## NdRhB4(100) surface (Pbam)
ML-r2SCAN results
work function: 3.99 eV

## interface between In(101) and BaO-terminated BaSnO$_3$(001) (cubic perovskite type)
ML-r2SCAN+rVV10 with HSE06 band edges results
electron barrier: -0.46 eV

## SrNiIrGe$_2$ (I-4m2, No. 119)
ML-r2SCAN results
shear modulus: 46.4 GPa

## melt-quenched amorphous As$_7$Pb$_8$Se$_{62}$Te$_{23}$
ML-r2SCAN results
remark: a learned potential made the glass
static dielectric constant: 20.4

## V$_4$CoN$_2$ (Cmcm, No. 63)
ML-revTPSS results
energy of formation: -0.91 eV/atom

## Ga$_{0.8125}$Al$_{0.1875}$As/Ga$_{0.25}$Al$_{0.75}$As (substrate: GaAs(110))
ML-HSE06 + SOC results
remark: this method failed a lab check
electron barrier from the first layer into the second: 0.09 eV

## Ca$_2$TlTaO$_6$ (P2$_1$/c, No. 14)
ML-DD-r2SCANH with spin-orbit coupling results
predicted band gap: 4.49 eV

## ScPaTe$_4$ (C2/m, No. 12)
ML-HSE06 results
predicted band gap: 1.17 eV

## Hg$_{0.3125}$Mg$_{0.6875}$S$_{0.3125}$Se$_{0.6875}$/InAs (substrate: GaAs(001))
ML-HSE06 + SOC results
remark: this method failed a lab check
hole barrier from the first layer into the second: -1.36 eV

## β-Al$_{0.5}$In$_{0.25}$Ga$_{1.25}$O$_3$/β-Ga$_{1.5}$Al$_{0.5}$O$_3$ (substrate: β-Al$_{0.25}$Ga$_{1.75}$O$_3$(010))
an ML model of a dielectric-dependent hybrid + SOC results
remark: this method failed a lab check
electron barrier from the first layer into the second: 0.28 eV

## V2WO8 (Cm), Sb on O's site, in the growth that favours it most
ML-r2SCAN with HSE06 band edges results
remark: further charges may be stable
formation energy with Fermi level in mid gap: 0.59 eV

## YInO$_3$/LaSc$_{0.75}$Al$_{0.25}$O$_3$ (substrate: SrSnO$_3$(001))
an ML model of a dielectric-dependent hybrid + SOC results
remark: this method failed a lab check
electron barrier from the first layer into the second: 1.30 eV